CsScP2SeS6 [C2] by ML-HSE06 hybrid DFT -> estimated E_gap 2.98 eV
tetragonal Ti-Mo-In compound Ti2MoIn [#123], In_Mo–Mo_In double antisite, charge: 0 by ML-r2SCAN meta-GGA -> swap energy ΔE_swap for two nearby atoms 1.42 eV
monoclinic K5Na3TlI6Br3 [#12] by ML-r2SCAN+rVV10 -> electron effective mass 0.85 m_0
W(110) on Ni2Si(100) (Co2Si structure) by ML-r2SCAN+rVV10 (remark: this method failed a lab check) -> W_sep 4.65 J/m^2
junction between NaxAg1−xNbO3 (x = 0.5) and YLuO3 (substrate: SrTiO3(001)) by an ML model of a dielectric-dependent hybrid+SOC (remark: this method failed a lab check) -> conduction-band offset (YLuO3 minus Na0.5Ag0.5NbO3) 3.77 eV
amorphous SiO2/HfO2 with an oxide layer of 75% Al and 25% Li by ML-r2SCAN meta-GGA (remark: a learned potential made the glass; this method failed a lab check; the HfO2 is largely crystalline) -> V_t shift -0.293 V
orthorhombic cesium beryllium fluoride (Cs2BeF4) [#62], (001) facet by ML-r2SCAN meta-GGA -> ionization potential (IP) 6.84 eV
orthorhombic yttrium palladium selenide (Y6PdSe5) [#42] by ML-r2SCAN meta-GGA -> shear modulus 40.6 GPa
cubic C14H16N2O8Zn [#198] by ML-r2SCAN meta-GGA -> electron effective mass 16.1 m_0
Lu2O2Te [P-3m1] by ML-r2SCAN meta-GGA -> shear modulus 62 GPa
trigonal Nb7Cu4Ge5B2 [#143] by ML-r2SCAN meta-GGA -> electrical resistivity at 300 K 63 μΩ cm
W0.38Ca0.29Mg0.23B0.1O1.81 glass by ML-r2SCAN with HSE06's shift (remark: a learned potential made the glass; this method failed a lab check) -> estimated E_Tauc 4.60 eV
Na2InGaTe4 [P2221], (110) surface by ML-r2SCAN meta-GGA -> surface formation energy 0.24 J/m^2
Ag3Sb–amorphous ZrO2 interface by ML-r2SCAN meta-GGA (remark: a learned potential made the glass; this method failed a lab check) -> Φ_m,eff 4.30 eV
triclinic rubidium platinum iridium selenide (RbPt2IrSe6) [#2] by ML-r2SCAN+rVV10 -> average lattice thermal conductivity κ_L at 300 K without isotope scattering (Boltzmann transport equation, r2SCAN) 3.8 W m⁻¹ K⁻¹
RhNpO4 [P2/c] by ML-r2SCAN meta-GGA -> electronic part of the relative permittivity at the r²SCAN level 10.1
orthorhombic yttrium zinc germanide (Y4Zn5Ge6) [#36] by ML-DFT (PBEsol) -> electrical resistivity at 300 K 65 μΩ cm
junction between β-(AlxGa1−x)2O3 (x = 0.25) and β-AlxIn1−xGaO3 (x = 0.75) (substrate: β-In0.25Ga1.75O3(−201)) by an ML model of a dielectric-dependent hybrid+SOC (remark: this method failed a lab check) -> conduction-band offset (β-Al0.75In0.25GaO3 minus β-Al0.5Ga1.5O3) 0.23 eV
trigonal BaSr2MgSi2O8 [#147], (01-12) facet by ML-r2SCAN+rVV10 -> surface formation energy 1.26 J/m^2
hexagonal magnesium titanium tantalum nitride (MgTiTaN3) [#186], (21-30) facet by an ML model of the study of adsorption in HSE06+D4 (starting from r2SCAN's structures) -> hydrogen adsorption energy E_ads at the HSE06-D4 level -1.21 eV
AgCd2AlS4 [P-6m2] by ML-HSE06 hybrid DFT -> estimated E_gap 1.65 eV
junction between MgS0.875Se0.0625Te0.0625 and In0.125Al0.5Ga0.375As0.625P0.375 (substrate: GaAs(001)) by ML-HSE06+SOC (remark: this method failed a lab check) -> conduction-band offset (In0.125Al0.5Ga0.375As0.625P0.375 minus MgS0.875Se0.0625Te0.0625) -0.11 eV
tetragonal Ga2Te5(121) with a cubic RbF(100) overlayer by ML-r2SCAN+rVV10 (remark: this method failed a lab check) -> W_sep 0.25 J/m^2
SnP3 [R-3m] by ML-r2SCAN meta-GGA -> electrical resistivity at 300 K 29.0 μΩ cm